compound  symmetry  case  method  remark  trap level E_t − E_v (0/−1) [eV]
HfNb2O7  Ima2, orthorhombic  Al_Nb center  ML-r2SCAN with HSE06 band edges  further charges may be stable  1.1
Tl3Sc2InSe6  C2/m, monoclinic  Tl_In center  ML-r2SCAN with HSE06 band edges  further charges may be stable  0.1
Ca2MgAs2  Cmc21, orthorhombic  C_As center  ML-r2SCAN+rVV10 with HSE06 band edges  further charges may be stable  0.5
MgSeO4  Cmcm, orthorhombic  Ir_Mg center  ML-r2SCAN with HSE06 band edges  further charges may be stable  4.4
BiAl4Sb5  Imm2  Mn on Bi's site  ML-r2SCAN+rVV10 with HSE06 band edges  further charges may be stable  0.1
BaO  Fm-3m, cubic  N_O center  ML-r2SCAN with HSE06 band edges  further charges may be stable  2.2
BeSO4  I-43m, cubic  N_S center  ML-r2SCAN with HSE06 band edges  further charges may be stable  3.7
Zn5Te3Se2  I-4m2  interstitial Te  ML-r2SCAN with HSE06 band edges  further charges may be stable  1.8
HgAl2Te4  P4/nbm, tetragonal  Te_Al center  ML-r2SCAN+rVV10 with HSE06 band edges  further charges may be stable  1.1
Mg3In7Te6P3S  Cm, monoclinic  N_P center  ML-r2SCAN+rVV10 with HSE06 band edges  further charges may be stable  1.2
K2Hf(SeO3)2F2  Cmce, orthorhombic  Ta_Hf center  ML-DFT-HSE06  further charges may be stable  4.2
Ag2BeGeSe4  I-4  C on Se's site  ML-r2SCAN with HSE06 band edges  further charges may be stable  0.5
LiAsF6  R-3, rhombohedral  S_F center  ML-DD-RSH-CAM  further charges may be stable  9.0
Ag3NbS4  P-43m, cubic  Nb_S center  ML-DFT-HSE06  further charges may be stable  1.9
Cu2WO4  P-1, triclinic  Nb_W center  ML-DD-RSH-CAM  further charges may be stable  1.7
SrLa2Te4  I-42d, tetragonal  V_La center  ML-r2SCAN+rVV10 with HSE06 band edges  further charges may be stable  0.3
ZnBeSi2N4  I-4, tetragonal  As_Si center  ML-DFT-HSE06  further charges may be stable  4.3
Ac2Mo3O12  Pba2, orthorhombic  Mn_Mo center  ML-r2SCAN with HSE06 band edges  further charges may be stable  2.6
Li8GaSN3  P1, triclinic  V_Li center  ML-DFT-HSE06  further charges may be stable  0.6
ordered Mg0.125Cd0.875Se  F-43m, cubic  Se_Cd center  ML-r2SCAN+rVV10 with HSE06 band edges  further charges may be stable  1.7
CdS  F-43m, cubic  As_S center  ML-r2SCAN with HSE06 band edges  further charges may be stable  1.2
In2SnO5  Cmcm  Sn vacancy  ML-r2SCAN with HSE06 band edges  further charges may be stable  1.9
CaSc2S4  Cmcm, orthorhombic  V_S center  ML-DFT-HSE06  further charges may be stable  2.2
Cu3VSe4  P-43m, cubic  N_Se center  ML-r2SCAN with HSE06 band edges  further charges may be stable  0.4
KNiF3  Pm-3m, cubic  Li_Ni center  ML-r2SCAN with HSE06 band edges  further charges may be stable  1.7
ZnIn2TeSe3  P1, triclinic  N_Se center  ML-r2SCAN+rVV10 with HSE06 band edges  further charges may be stable  0.6
KGa5Te8  P2  K on Ga's site  ML-DD-RSH-CAM  further charges may be stable  0.4
Pb3Ge2Se6  R-3c, rhombohedral  V_Ge center  ML-DD-RSH-CAM  further charges may be stable  0.5
BaP4  P21/c, monoclinic  V_P center  ML-DD-RSH-CAM  further charges may be stable  0.8
Zr2WO4(AsO4)2  Pbcn, orthorhombic  Se_O center  ML-r2SCAN with HSE06 band edges  further charges may be stable  4.4
Ga2Se3  Cc  Ni on Ga's site  ML-r2SCAN with HSE06 band edges  further charges may be stable  0.6
ordered TiPtSn0.5Si0.5  Pm, monoclinic  V_Ti center  ML-r2SCAN with HSE06 band edges  further charges may be stable  0.4